Predictions of a model fitted to DFT for possibly hypothetical materials (not first-principles results):

Formula & Method & Remark & ΔE$_v$ (film relative to the substrate) [eV] \\
\hline
film of cubic antiperovskite Na$_3$OCl(100) on hexagonal YSF(10$\bar{1}$0), fit 2 & ML-r²SCAN+rVV10 with HSE06 band edges & - & 0.03 \\
film of cubic CdSe(110) on hexagonal MoSe$_2$(0001) & ML-r²SCAN+rVV10 with HSE06 band edges & - & -0.68 \\
Fm-3m CaF2(111) on Cmcm InVO4(010) & ML-r²SCAN+rVV10 with HSE06 band edges & - & -1.07 \\
film of rhombohedral NaErS$_2$(10$\bar{1}$4) on tetragonal Ca$_4$As$_2$O(001) & ML-r²SCAN+rVV10 with HSE06 band edges & 4f levels left out & -1.69 \\